Compound  Functional  Mass density ρ$_{m}$ [g/cm^3]
amorphous La66Ta34 oxide  an ML model of a learned potential  6.09